amorphous zirconium barium oxide (Ba/(Zr+Ba) = 0.24) | ML-r2SCAN+rVV10 (remark: a learned potential made the glass) | Young's modulus of elasticity: 97 GPa